Surrogate-model predictions

wurtzite aluminum nitride [No. 186], S_N-Mn_i associate by estimated HSE => pair binding energy (S_N^0 + Mn_i^0 → (S_N-Mn_i)^0, positive means attraction) 0.63 eV
tetragonal strontium titanate, La_Sr-Cr_i associate by estimated HSE => pair binding energy (Fermi level at the conduction band minimum, positive means attraction) -0.02 eV